# Values estimated by a neural network for known or invented materials (not calculations)

Ta3B4 on InAlP2(110) | ML-r2SCAN | interface energy per unit area: 1.61 J m⁻²